A fitted model's guesses for materials that may not exist.

ML-r²SCAN gives potassium metaphosphate (KPO3) (space group No. 57) an incompressibility of 31.4 GPa.
ML-r²SCAN gives the Ba-Au-Al compound Ba2Au5Al5 (space group No. 38) an incompressibility of 78 GPa.
ML-r²SCAN+U predicts that cesium lithium cerium fluoride (Cs2LiCeF6) (space group No. 225) has an incompressibility of 40.0 GPa.
ML-r²SCAN gives molybdenum cobalt beryllium nitride (Mo3Co2BeN) (space group No. 148) an incompressibility of 268 GPa.
ML-r²SCAN predicts that the Sc-Al-Zn-In compound Sc3Al4Zn8In3 (space group No. 174) has an incompressibility of 81 GPa.
ML-r²SCAN+rVV10 predicts that magnesium ruthenium zinc silicide (MgRu30Zn4Si) (space group No. 12) has an incompressibility of 268 GPa.
ML-r²SCAN+U gives SrFeO(BO3) (space group No. 62) an incompressibility of 120 GPa.
ML-r²SCAN predicts that lanthanum rhodium sulfide (LaRhS3) (space group No. 2) has an incompressibility of 83 GPa.
ML-r²SCAN+rVV10 predicts that ScAs3Se6 (space group P2/m) has an incompressibility of 30.5 GPa.
ML-r²SCAN gives LiTiAs (space group Immm) an incompressibility of 71 GPa.
ML-r²SCAN gives the Li-Eu-In-Au compound Li2EuIn2Au2 (space group No. 123) an incompressibility of 54 GPa.
ML-r²SCAN+rVV10 gives LaInSe2 (space group R-3m) an incompressibility of 37.2 GPa.
ML-r²SCAN predicts that Sr3Ti6O12N2 (space group No. 2) has an incompressibility of 122 GPa.
ML-r²SCAN+U predicts that CoSb2F8 (space group No. 1) has an incompressibility of 21.4 GPa.
ML-r²SCAN predicts that the Cu-Pd-Pt compound Cu3Pd2Pt (space group No. 123) has an incompressibility of 186 GPa.
ML-r²SCAN gives ScHPo (space group No. 187) an incompressibility of 69 GPa.